crystal  symmetry  method  energy of formation [eV/atom]
samarium manganese oxide SmMn7O12  Im-3  ML-r2SCAN+U  -2.29